## VP4O12 (Pbcn)
ML-r2SCAN+U results
hole mass: 14.2 m_e

## Si6Ge4S9Cl10O6 (P-1)
ML-r2SCAN+rVV10 results
hole mass: 10.9 m_e

## Zn2TeS4 (I4/m, no. 87)
ML-HSE06 with spin-orbit coupling where it matters, averaged at 300 K, over all directions results
mean hole mass in HSE06: 0.80 mₑ

## K3RbPuMnF10 (P6_3mc, no. 186)
ML-r2SCAN+U results
hole mass: 31.3 m_e

## Ba3AgIO7 (Cmcm)
ML-DFT-r2SCAN results
hole mass: 1.50 m_e

## Y4HfZr3S4O10 (P4_2/mmc, no. 131)
ML-DFT-r2SCAN results
hole mass: 0.85 m_e

## WNi2Ge4O12 (P4/nbm)
ML-r2SCAN+U results
hole mass: 12.2 m_e

## YO(OH) (P2_1/m, no. 11)
ML-DFT-r2SCAN results
hole mass: 1.60 m_e

## Na2AsHF6 (P1, no. 1)
ML-DFT-r2SCAN results
hole mass: 8.9 m_e

## Cs2Ag2PuS4 (Pbam, no. 55)
ML-r2SCAN+rVV10 results
hole mass: 1.43 m_e

## Ce2Nd2O7 (Cmcm, no. 63)
ML-DFT-r2SCAN results
hole mass: 2.34 m_e

## RaO (Fm-3m, no. 225)
an ML model of a calculation of effective masses (r2SCAN on HSE06's structure, without spin-orbit coupling) results
mean hole mass: 0.96 mₑ

## C10H4S4Pb (P-1, no. 2)
ML-r2SCAN+rVV10 results
hole mass: 2.28 m_e

## ordered Cs0.5K0.5Si (C2/c, no. 15)
ML-HSE06 with spin-orbit coupling where it matters, averaged at 300 K, over all directions results
mean hole mass in HSE06: 2.09 mₑ

## CsRb2GaO3 (C2/m, no. 12)
ML-DFT-r2SCAN results
hole mass: 12.0 m_e

## Ge30H44S4 (P-1)
ML-r2SCAN+rVV10 results
hole mass: 2.03 m_e

## Li2Mg6CuAgS8 (P-31c, no. 163)
ML-DFT-r2SCAN results
hole mass: 2.01 m_e

## NiCuP2O7 (Pnma)
ML-DFT-r2SCAN results
hole mass: 9.8 m_e

## MgCd2(NbO4)2 (P-1, no. 2)
ML-DFT-r2SCAN results
hole mass: 3.3 m_e

## Mn3V14Co3O39 (Fd-3m, no. 227)
ML-r2SCAN+U results
hole mass: 9.3 m_e

## Rb2PdO2 (Immm)
ML-DFT-r2SCAN results
hole mass: 2.65 m_e

## In2HgGe2Te3Se6 (P212121)
ML-r2SCAN+rVV10 results
hole mass: 1.61 m_e

## HfSnO4 (Pc, no. 7)
ML-DFT-r2SCAN results
hole mass: 3.8 m_e

## Rb2Mn(SeO4)2 (R-3m, no. 166)
ML-DFT-r2SCAN results
hole mass: 11.3 m_e

## ordered MnBr0.5Cl1.5 (P-3m1, no. 164)
ML-r2SCAN+U+rVV10 results
hole mass: 2.43 m_e

## Cs8Rb4Hg3Sb6 (Cmce, no. 64)
ML-r2SCAN+rVV10 results
hole mass: 2.45 m_e

## KTlSiSe3 (P-1, no. 2)
ML-r2SCAN+rVV10 results
hole mass: 1.25 m_e

## Sr(NH3)2Cl2 (Imma)
ML-r2SCAN+rVV10 results
hole mass: 2.32 m_e

## Zn2(FeO3)F (Pnma, no. 62)
ML-DFT-r2SCAN results
hole mass: 2.21 m_e

## In4Sb2Te9 (Pc, no. 7)
ML-DFT-r2SCAN results
hole mass: 1.07 m_e

## Li2BaSnS4 (I-42m, no. 121)
ML-r2SCAN, averaged at 300 K, over all directions results
mean hole mass: 1.10 mₑ

## Na6Sr2CaHf3H24 (P2_1, no. 4)
ML-DFT-r2SCAN results
hole mass: 3.6 m_e